# Estimates from a network trained on simulations for materials that may not exist

When AlFe₂NiSn₂P₆O₂₄ in I4̄, No. 82 is calculated with ML-r2SCAN+U+rVV10, the energy offset ΔE to the next same-spin valence band is 0.041 eV.
We ran ML-r2SCAN+rVV10 on Cs₁₆Ce₃Gd₉S₃₄ in P2, No. 3 and found that its energy offset ΔE to the next same-spin valence band is 0.014 eV.
When Sr₂VIrO₆ in R3̄, No. 148 is calculated with ML-DFT-r2SCAN, the energy offset ΔE to the next same-spin valence band is 0.003 eV.
When Mn2Br2ClF in R-3m is calculated with ML-r2SCAN+U+rVV10, the energy offset ΔE to the next same-spin valence band is 0.012 eV.
When NiGa₂VO₆ in C2/c, No. 15 is calculated with ML-r2SCAN+U, the energy offset ΔE to the next same-spin valence band is 0.005 eV.
We ran ML-r2SCAN+U on Y3ScFe4O12 in I-4 and found that its energy offset ΔE to the next same-spin valence band is 0.016 eV.
When CaNiF₄ in Cmc2₁, No. 36 is calculated with ML-r2SCAN+U, the energy offset ΔE to the next same-spin valence band is 0.003 eV.
We ran ML-r2SCAN+U on Ag3Cr(PO4)2 in C2/m and found that its energy offset ΔE to the next same-spin valence band is 0.068 eV.
We ran ML-r2SCAN+U on LiUBrF₄ in C2/m, No. 12 and found that its energy offset ΔE to the next same-spin valence band is 0.027 eV.
We ran ML-r2SCAN+rVV10 on CuNpSbS₄ in Imma, No. 74 and found that its energy offset ΔE to the next same-spin valence band is 0.045 eV.
When MnAgH₂Br₈ in Ibca, No. 73 is calculated with ML-r2SCAN+rVV10, the energy offset ΔE to the next same-spin valence band is 0.023 eV.
When CuSr₃Cl₈ in C2/m, No. 12 is calculated with ML-r2SCAN+U+rVV10, the energy offset ΔE to the next same-spin valence band is 0.165 eV.